Values estimated by a neural network for materials that may not exist (not first-principles results)

ML-r2SCAN predicts that amorphous AlHfMgOx (Al:Hf:Mg = 54:24:22) (remark: a learned potential made the glass) has a zero-frequency dielectric constant of 12.
ML-HSE06 gives orthorhombic C₇H₁₁ScN₁₀O₆ in I2₁2₁2₁, no. 24 an estimated band gap Eg of 5.1 eV.
ML-r2SCAN predicts that the crystalline Mo₃ScN₄/a-Al₂O₃ interface, with 2 O/nm² at the interface (remark: a learned potential made the glass) has an unrelaxed W_sep of 2.8 J m⁻².
ML-r²SCAN+rVV10 with HSE06 band edges predicts that S on P's site in AlPS4 in I-4 (remark: further charges may be stable) has a trap level Et − Ev (0/-1) of 1.9 eV.
ML-r2SCAN gives rhombohedral Ta₂NiBe₃ in R-3m, no. 166 an elastic shear modulus of 115 GPa.
ML-r2SCAN gives cubic Mg₆SnO₈ in Fm-3m, no. 225 an effective mass of a hole (m*h) of 2.9 m_0.
ML-r²SCAN+rVV10 with HSE06 band edges predicts that Mo(110) [Im-3m]/Ca₂Al₂O₅(010) [Ima2] (remark: this method failed a lab check) has an n-type Schottky barrier height of 1.5 eV.
ML-r²SCAN+rVV10 gives a (101)-oriented surface of tetragonal K₂TeCl₄ in I4/mmm, no. 139 an ionization energy of 5.4 eV.
ML-HSE06 + SOC gives In0.0625Ga0.9375As0.5P0.5/Zn0.875Cd0.125S0.5Se0.3125Te0.1875 on InP(001) (remark: this method failed a lab check) a valence band offset of the first layer with respect to the second layer of 0.6 eV.
ML-r²SCAN+rVV10 gives rhombohedral Cs₄Ac₃LaSc₂Se₁₁ in R-3m, no. 166 an effective mass of a hole (m*h) of 1.0 m_0.
ML-r2SCAN predicts that Fe and N on each other's sites in orthorhombic FeN₂ (iron pernitride) in Pnnm, no. 58 (charge: 0) has a close anti-site pair energy of 6.5 eV.
ML-HSE06 predicts that a neutral sulfur vacancy defect (Vac_S) in monoclinic Ga₃AsS₃ in Cm, no. 8 (S-rich conditions) has a formation enthalpy of 1.8 eV.
ML-r2SCAN predicts that a (11-20)-oriented surface of trigonal Ni₃ZnGa₂ in P-3m1, no. 164 has a surface energy σ of 1.4 J m⁻².
ML-r²SCAN+rVV10 gives Hf3Sc5MnSe4S9 in R-3m a bulk modulus of 61 GPa.
ML-r²SCAN+rVV10 with HSE06 band edges predicts that V(110) on ZrO2-terminated cubic perovskite-structured BaZrO₃(001) has an n-type Schottky barrier height of 0.7 eV.
ML-r2SCAN gives tetragonal Ta₅Mo₄Pt in P4/mmm, no. 123 an elastic shear modulus of 79 GPa.